Calculated results with some random noise added

| formula | space group | system | theory | remark | result |
|---|---|---|---|---|---|
| β-Ga2O3 | - | Sn on the Ga site next to Zn at a Ga site | approximate HSE06 | - | binding energy of the +1 complex 0.26 eV |
| h-BN | - | Si on B's site next to Si on B's site | approximate HSE06 | - | binding energy (positive if they attract) (Si_B(0) + Si_B(+1) → Si_B–Si_B(+1)) 0.69 eV |
| ZrSiO4 | I41/amd | vacancy left by a missing Zr atom and F at a site normally held by O side by side | approximate HSE06 | the host may rearrange around F_O–v_Zr(+2); a lower state of F_O–v_Zr(+2) may be missing; the host may rearrange around F_O–v_Zr(+1) | location of ε(+2/+1) above the valence band edge 1.41 eV |
| polar orthorhombic HfO2 | - | nearest-neighbor pair of zirconium at a hafnium site and carbon on the oxygen site | approximate HSE06 | - | E_B (neutral) -0.06 eV |
| diamond-cubic Ge | Fd-3m | Al_Ge-In_Ge pair | approximate HSE06 | - | 0/-1 transition level relative to the CBM (downward) 0.82 eV |
| wurtzite AlN | - | C_N-Ca_Al complex | approximate HSE06 | C_N–Ca_Al(+4) may not be converged | transition level above valence band (+4/0) 0.61 eV |
| Cu2O | Pn-3m | Zn on Cu's site next to Zn on Cu's site | approximate HSE06 | - | binding energy when E_F lies at mid-gap 0.27 eV |
| 2H-MoS2 | P63/mmc | single Cl atom replacing S paired with O at a site normally held by S at nearest-neighbour distance | approximate HSE06 | - | position of the +1/0 level above the VBM 0.15 eV |
| alpha-Al2O3 | - | Si at an Al site paired with an Y_Al substitution | approximate HSE06 | Si_Al–Y_Al(-3) may not be converged; some electrons of Si_Al–Y_Al(-3) may be the host's own; some electrons of Si_Al(-3) may be the host's own | binding energy of the pair in charge state -3 1.37 eV |
| 4H-SiC | - | complex of an extra, interstitial carbon atom and a nitrogen interstitial | approximate HSE06 | N_i can rearrange into a lower defect | binding energy for E_F pinned at mid-gap 4.19 eV |
| cubic diamond (C) | - | S_C-C_i complex | approximate HSE06 | the host may rearrange around S_C–C_i(0) | neutral-state association energy 5.09 eV |
| SiGe, ordered as zinc blende (the real alloy is random) | - | Ga on the Si site beside As at a Si site | approximate HSE06 | As_Si–Ga_Si(0) can rearrange into a lower defect | binding energy with pair and constituents neutral 1.77 eV |
| garnet Y3Al5O12 | - | -1 state of As interstitial | approximate r2SCAN | In r2SCAN a form with the displaced host atom further from the guest, or the host further rearranged, lies up to 0.4 eV below the lowest compact form; The lowest form's or the saddle's largest moves, in the smaller cell and then in HSE06, add up to over 0.8 Å, so HSE06's value is less sure | long-range migration barrier (in all three dimensions) 1.03 eV |
| B1 MgO | - | substitutional Na on the Mg site paired with one Ti atom in place of a host Mg atom at nearest-neighbour distance | approximate HSE06 | - | binding energy with pair and constituents neutral 4.74 eV |
| baddeleyite (ZrO2) | - | nearest-neighbor pair of substitutional Ti on the Zr sublattice and Ge at a Zr site | approximate HSE06 | - | binding energy of the pair in charge state -3 -0.05 eV |
| GaSb | F-43m | calcium migration by the interstitial mechanism, zinc-blende, charge +2 | approximate HSE06 | - | migration barrier (in all three dimensions) 1.51 eV |